Estimates for ideal, clean interfaces

compound & theory & remark & work of separation [J/m²] \\
\hline
MgF2(110) [P4_2/mnm]/SnNb2O6(100) [C2/c] & ML-estimated r²SCAN+rVV10 & - & 0.2 \\
P21/c MoO2(10-1) on R-3m RbLuS2(10-14) & ML-estimated r²SCAN+rVV10 & this method failed a lab check: work of separation & 0.6 \\
AlNbO4(110) [C2/m]/BaNb2O6(010) [C222_1] & ML-estimated r²SCAN+rVV10 & - & 1.4 \\
Fm-3m Pd(111) on Pm-3m HoRh(110) & ML-estimated r²SCAN+rVV10 & - & 3.8 \\
BiGaO3(100) [Pcca]/PtF4(010) [Fdd2] & ML-estimated r²SCAN+rVV10 & - & 1.1 \\
P21/m Ir4Si5(100) on F-43m AlSb(110) & ML-estimated r²SCAN+rVV10 & this method failed a lab check: work of separation & 1.4 \\
NbC(100) [Fm-3m]/Ru7B3(11-20) [P6_3mc] & ML-estimated r²SCAN+rVV10 & - & 3.7 \\
I4/mcm CuAl2(101) on P63/mmc Ti(0001) & ML-estimated r²SCAN+rVV10 & - & 3.6 \\
Pb(111) [Fm-3m]/Zn(0001) [P6_3/mmc] & ML-estimated r²SCAN+rVV10 & - & 1 \\
I4/mmm Ca4As2O(101) on Pnnm CaCl2(100) & ML-estimated r²SCAN+rVV10 & - & 0.6 \\
Pbca HfO2(001) on P42/nmc ZrO2(100) & ML-estimated r²SCAN+rVV10 & - & 2.1 \\
PbS(100) [Fm-3m]/ScNiBi(100) [F-43m] & ML-estimated r²SCAN+rVV10 & - & 1.6 \\
V3Si(111) [Pm-3n]/FeRh(111) [Pm-3m] & ML-estimated r²SCAN+rVV10 & - & 4.5 \\
WB2(0001) [P6_3/mmc]/DyH2(111) [Fm-3m] & ML-estimated r²SCAN+rVV10 & - & 3 \\
F-43m BeSe(111)A on P-3m1 CaMg2As2(0001) & ML-estimated r²SCAN+rVV10 & - & 0.7 \\
Ti4O5(101) [I4/m]/TaS3(10-1) [P2_1/m] & ML-estimated r²SCAN+rVV10 & - & 2.9 \\
CuAl(10-1) [C2/m]/Fe(110) [Im-3m] & ML-estimated r²SCAN+rVV10 & - & 3.4 \\
Mo2C(010) [Pbcn]/Zn(0001) [P6_3/mmc] & ML-estimated r²SCAN+rVV10 & - & 3 \\
CoAl(110) on MoB(112) (α-MoB structure) & ML-estimated r²SCAN+rVV10 & this method has passed no lab check, and failed one on pairs that react & 4 \\
BaNbO3(110) [Pm-3m]/NbSi2(0001) [P6_222] & ML-estimated r²SCAN+rVV10 & - & 1.6 \\
Fm-3m Au(111) on P21 HfZrO4(10-2) [ferroelectric hafnia (210)] & ML-estimated r²SCAN+rVV10 & this method failed a lab check: work of separation & 0.9 \\
Pnma TiB(001) on Pn-3m Cu2O(111) & ML-estimated r²SCAN+rVV10 & this method failed a lab check: work of separation & 3.6 \\
Ti(0001) [P6_3/mmc]/Ag2BaS2(10-11) [P-3m1] & ML-estimated r²SCAN+rVV10 & this method failed a lab check: work of separation & 2.1 \\
AgBr(100) [Fm-3m]/Ca3PN(100) [Pm-3m] & ML-estimated r²SCAN+rVV10 & - & 1.5 \\
Pnma YCuS2(001) on R-3m Sr2NI(0001) & ML-estimated r²SCAN+rVV10 & - & 0.8 \\
I4/mmm SrO2(001) on Pmn21 Ag3PSe4(110) & ML-estimated r²SCAN+rVV10 & - & 0.3 \\
Cu2GeTe3(101) [Imm2]/NbTe2(20-1) [C2/m] & ML-estimated r²SCAN+rVV10 & - & 0.5 \\
Cu2ZnGeSe4(001) [I-42m]/BaWO4(001) [I4_1/a] & ML-estimated r²SCAN+rVV10 & - & 0.6 \\
MgCO3(10-14) [R-3c]/Cs2PbCl6(100) [Fm-3m] & ML-estimated r²SCAN+rVV10 & - & 0.2 \\
MnPt(110) [P4/mmm]/YPt2(110) [Fd-3m] & ML-estimated r²SCAN+rVV10 & - & 3.3 \\
In(001) [I4/mmm]/NaInSe2(11-20) [R-3m] & ML-estimated r²SCAN+rVV10 & this method failed a lab check: work of separation & 0.7 \\
P63/mmc Ti3AlC2(0001) on Pm-3m Fe4N(100) & ML-estimated r²SCAN+rVV10 & - & 4.2 \\